- Ta₁₀V₆Ru₉ (space group Pmm2): ML-r2SCAN resistivity times mean free path along worst axis 31.5 ×10⁻¹⁶ Ω m²
- Zr2Mo3Al (space group P63/mmc): ML-r2SCAN resistivity times mean free path along worst axis 14.7 ×10⁻¹⁶ Ω m²